Machine-learning estimates, not calculations

1. Pnma NiGe(011) on Im-3m Nb(110): surrogate r2SCAN+rVV10 work of separation 3.4 J/m²
2. P4/mmm FePt(001) on P4/mmm FePd(101): surrogate r2SCAN+rVV10 work of separation 4.4 J/m²
3. LaPb<sub>3</sub> (100) (Pm-3m) covered by W (110) (Im-3m): surrogate r2SCAN+rVV10 work of separation 2.5 J/m²
4. SrHCl (001) (P4/nmm) covered by Ca<sub>4</sub>Sb<sub>2</sub>O (001) (I4/mmm): surrogate r2SCAN+rVV10 work of separation 0.2 J/m²
5. MoN (10-11) (P6<sub>3</sub>mc) covered by TiAl (001) (P4/mmm): surrogate r2SCAN+rVV10 work of separation 5 J/m²
6. Cmc21 Al4CO4(110) on C2/c ZnSiO3(100): surrogate r2SCAN+rVV10 work of separation 2 J/m²
7. PdSi (101) (Pnma) covered by Ta<sub>2</sub>GaC (0001) (P6<sub>3</sub>/mmc): surrogate r2SCAN+rVV10 work of separation 4 J/m²
8. CaZrO<sub>3</sub> (100) (Pnma) covered by YPtSb (110) (F-43m): surrogate r2SCAN+rVV10 work of separation 1.1 J/m²
9. Mo<sub>2</sub>N (100) (I4<sub>1</sub>/amd) covered by Y<sub>2</sub>C<sub>3</sub> (100) (I-43d): surrogate r2SCAN+rVV10 work of separation 2.2 J/m²
10. Ti(0001) on Ti-ended Ti2AlN(0001) (211 MAX structure): surrogate r2SCAN+rVV10 (remark: this method has passed no lab check, and failed one on pairs that react) work of separation 4.6 J/m²
11. Rh (111)/Mo<sub>2</sub>N (101) interface: surrogate r2SCAN+rVV10 (remark: this method has passed no lab check, and failed one on pairs that react) work of separation 4.1 J/m²
12. LiGa (111) (Fd-3m) covered by ThN (100) (Fm-3m): surrogate r2SCAN+rVV10 work of separation 1.6 J/m²